Sc₂O₃ (100) on top of CsH (110), lattice match 2 was studied in ML-r2SCAN+rVV10 (remark: this method failed a lab check), where its ideal work of separation equals 1.32 J m⁻².
Within ML-r2SCAN+rVV10, PtSc2S4 [P4/ncc] is found to have an electron effective mass of 0.53 m₀.
Mg_Cu in enargite-type Cu₃PSe₄ was studied in ML-hybrid DFT (HSE06) (remark: further charges may be stable), where its (0/+) level relative to the valence band maximum equals 1.07 eV.
Within ML-DFT (r2SCAN), a-Si₀.₇₅La₀.₂₁Al₀.₀₄O₁.₈₇₅ (remark: a learned potential made the glass) is found to have an estimated bandgap with tail states of 4.50 eV.
Within ML-r2SCAN+rVV10, CeK₂O₃PuSe [P4̄2m] is found to have an electron effective mass of 3.1 m₀.
Within ML-hybrid DFT (HSE06), GdLa₃Ni₂O₈ [P4mm] is found to have an estimated band gap of 2.72 eV.
Within ML-HSE06 with spin–orbit coupling, In0.75Ga0.25P/Al0.125Ga0.875As on InP(001) (remark: this method failed a lab check) is found to have a conduction band offset Ec(Al₀.₁₂₅Ga₀.₈₇₅As) − Ec(In₀.₇₅Ga₀.₂₅P) of -0.05 eV.
Within ML-r2SCAN with HSE06's shift, amorphous Al49Ir39Ga12 oxide (remark: a learned potential made the glass; this method failed a lab check) is found to have an estimated Tauc band gap of 4.08 eV.
Within an ML model of a dielectric-dependent hybrid with spin–orbit coupling, SrHfO3/LaScO3 on AgTaO3(001) (remark: this method failed a lab check) is found to have a conduction band offset Ec(LaScO₃) − Ec(SrHfO₃) of 0.41 eV.
RbSr2NF2 [P-3m1] was studied in ML-r2SCAN+rVV10, where its estimated band gap equals 1.59 eV.
Y4Bi3As [Cmmm] was studied in ML-r2SCAN+rVV10, where its shear modulus G equals 40.8 GPa.
Within ML-r2SCAN+rVV10, neutral V_Ba in BaGe₃Si₄ [Pnma] (Ba-rich conditions) is found to have an energy of formation of 3.86 eV.
C₂N₂Se [Cmce] was studied in ML-DFT (r2SCAN), where its r2SCAN-BTE orientationally averaged lattice thermal conductivity at 300 K in the isotopically pure limit equals 1.84 W/(m·K).
W₀.₆₈In₀.₃₂ metallic glass (mass density 2.717 g cm⁻³) was studied in ML-DFT (r2SCAN) (remark: a learned potential made the glass), where its static relative permittivity equals 18.5.
Within ML-r2SCAN+rVV10, a-Zr₀.₃₂As₀.₁Te₀.₅₈ (remark: a learned potential made the glass) is found to have a Young's modulus of 34.1 GPa.
a Ni (111)/lithium niobate-structured LiTaO₃ (112̄0) stack was studied in ML-r2SCAN+rVV10 with HSE06 band edges, where its barrier height ΦBn equals 1.56 eV.
Ra₂S₈Sn₃ [C2/m] was studied in ML-DFT (r2SCAN), where its estimated band gap equals 1.37 eV.
Within ML-r2SCAN+rVV10, bilayer LuTe3 (remark: this method failed a lab check) is found to have a W_sep of 0.391 J m⁻².
Co_Sr in O₄SiSr₂ [P2₁/c] was studied in ML-hybrid DFT (HSE06) (remark: further charges may be stable), where its (0/+) level relative to the valence band maximum equals 1.22 eV.
Within ML-DFT (r2SCAN), the amorphous SiO₂/HfO₂ interface with 10.9×10¹⁴ boron atoms per cm² added as an oxide layer (remark: a learned potential made the glass; this method failed a lab check; the HfO2 is largely crystalline) is found to have a ΔVT of -0.140 V.
GeHO₄P [Pnma] (at a temperature of 300 K) was studied in ML-DFT (r2SCAN), where its isotope-pure lattice thermal conductivity (LTC) equals 4.2 W/(m·K).
the interface of GaSb with In₀.₅Al₀.₅As₀.₃₁₂₅P₀.₆₈₇₅, strained to GaSb (001) was studied in ML-HSE06 with spin–orbit coupling (remark: this method failed a lab check), where its valence band offset Ev(GaSb) − Ev(In₀.₅Al₀.₅As₀.₃₁₂₅P₀.₆₈₇₅) equals 0.83 eV.
SrGeO3/KTaO3 on NdGaO3(001) was studied in an ML model of a dielectric-dependent hybrid with spin–orbit coupling (remark: this method failed a lab check), where its conduction band offset Ec(KTaO₃) − Ec(SrGeO₃) equals 1.15 eV.
a TaIr₃/InGaP₂ (001) stack was studied in ML-DFT (r2SCAN), where its interfacial energy equals 0.89 J m⁻².
Within ML-r2SCAN+rVV10 with HSE06 band edges, a SnO₂ (110)/Y₂O₃ (110) junction is found to have a valence band offset Ev(SnO₂) − Ev(Y₂O₃) of -0.76 eV.
Within ML-DFT (r2SCAN), amorphous silicon yttrium magnesium oxynitride (Y/(Si+Y+Mg) = 0.22, Mg/(Si+Y+Mg) = 0.16, N/(N+O) = 0.36) (remark: a learned potential made the glass) is found to have a ΔEf of -2.40 eV atom⁻¹.
Within ML-DFT (r2SCAN), Co in hcp Co at 600 K is found to have a Gibbs energy of GB segregation of -0.10 eV.
the interface of β-Ga₂O₃ with β-(Al₀.₇₅Ga₀.₂₅)₂O₃, strained to β-In₀.₂₅Ga₁.₇₅O₃ (010) was studied in an ML model of a dielectric-dependent hybrid with spin–orbit coupling (remark: this method failed a lab check), where its valence band offset Ev(β-Ga₂O₃) − Ev(β-Al₁.₅Ga₀.₅O₃) equals 0.15 eV.
Within ML-DFT (r2SCAN), a Zr/α-Ga₂O₃ (0001) stack is found to have an interfacial energy of -5.62 J m⁻².
Within ML-r2SCAN+rVV10 with HSE06 band edges, a monoclinic ZrO₂ (110)/RbTmO₂ (0001) junction (remark: 4f levels left out) is found to have a valence band offset Ev(ZrO₂) − Ev(RbTmO₂) of -3.99 eV.
a-B₀.₅₃Ba₀.₃₉Li₀.₀₈O₁.₂₂₅ was studied in ML-r2SCAN with HSE06's shift (remark: a learned potential made the glass; this method failed a lab check), where its estimated Tauc band gap equals 5.83 eV.
Within ML-r2SCAN with HSE06 band edges, a HfC/Si (111) stack, with Li segregation (remark: this method failed a lab check) is found to have a barrier height ΦBn of 0.35 eV.